Machine-learning estimates, not calculations

diamond cubic Si, substitutional Te impurity complexed with a Fe interstitial defect (Te<sub>Si</sub>–Fe<sub>i</sub>) by ML-HSE06 hybrid DFT (remark: shallow levels aren't counted) => (+/0) defect level above the top of the valence band 0.89 eV
beta-Si<sub>3</sub>N<sub>4</sub>, K interstitial defect complexed with a vanadium interstitial defect by surrogate HSE06 hybrid DFT (remark: shallow levels aren't counted) => (3+/2+) defect level above the top of the valence band 1.58 eV
3C-SiC in No. 216, Cl substitutional on C complexed with a Co interstitial defect (Cl<sub>C</sub>–Co<sub>i</sub>) by ML-HSE06 hybrid DFT (remark: shallow levels aren't counted) => (4+/3+) defect level above the top of the valence band 0.62 eV
zinc-blende InP in No. 216, Ga substitutional on P complexed with a Si substitutional on In (Ga<sub>P</sub>–Si<sub>In</sub>) by ML-predicted HSE06 hybrid DFT (remark: shallow levels aren't counted) => (0/−) defect level above the top of the valence band 0.85 eV
anatase TiO<sub>2</sub> in No. 141, Si substitutional on O complexed with an Y substitutional on Ti (Si<sub>O</sub>–Y<sub>Ti</sub>) by ML-HSE06 hybrid DFT (remark: shallow levels aren't counted) => (3+/+) defect level above the top of the valence band 3.02 eV
HfO2 in Pca21, C on O's site next to In on Hf's site by ML-predicted HSE06 hybrid DFT (remark: shallow levels aren't counted) => (3+/+) defect level above the top of the valence band 3.11 eV
monoclinic Ga<sub>2</sub>O<sub>3</sub>, Nb substitutional on Ga complexed with a H interstitial defect (Nb<sub>Ga</sub>–H<sub>i</sub>) by estimated HSE06 hybrid DFT (remark: shallow levels aren't counted) => (2+/+) defect level above the top of the valence band 3.11 eV
alpha-Al2O3 in R-3c, As on O's site next to Se on O's site by estimated HSE06 hybrid DFT (remark: shallow levels aren't counted) => (4+/3+) defect level above the top of the valence band 0.71 eV
wurtzite AlN in P63mc, Mn on Al's site next to Si on N's site by ML-HSE06 hybrid DFT (remark: shallow levels aren't counted) => (0/−) defect level above the top of the valence band 2.9 eV
C in No. 227, substitutional Ge impurity complexed with a Li interstitial defect (Ge<sub>C</sub>–Li<sub>i</sub>) by ML-HSE06 hybrid DFT (remark: shallow levels aren't counted) => (+/0) defect level above the top of the valence band 4.19 eV
rutile GeO2 in P42/mnm, P on O's site next to interstitial Cu by surrogate HSE06 hybrid DFT (remark: shallow levels aren't counted) => (+/0) defect level above the top of the valence band 2.16 eV
Si2N2O in Cmc21, P on Si's site next to S on O's site by ML-estimated HSE06 hybrid DFT (remark: shallow levels aren't counted) => (−/3−) defect level above the top of the valence band 5.99 eV
alpha-quartz SiO2 in P3221, Ga on O's site next to interstitial Cu by estimated HSE06 hybrid DFT (remark: shallow levels aren't counted) => (+/0) defect level above the top of the valence band 3.37 eV
cubic CeO<sub>2</sub>, Al substitutional on Ce complexed with a C substitutional on Ce (Al<sub>Ce</sub>–C<sub>Ce</sub>) by ML-estimated HSE06 hybrid DFT (remark: shallow levels aren't counted) => (3−/5−) defect level above the top of the valence band 3.51 eV
periclase (MgO), Al substitutional on Mg complexed with a S substitutional on O (Al<sub>Mg</sub>–S<sub>O</sub>) by ML-predicted HSE06 hybrid DFT (remark: shallow levels aren't counted) => (3+/+) defect level above the top of the valence band 0.15 eV
bixbyite In2O3 in Ia-3, S on O's site next to Ti on In's site by ML-predicted HSE06 hybrid DFT (remark: shallow levels aren't counted) => (7+/5+) defect level above the top of the valence band 0.53 eV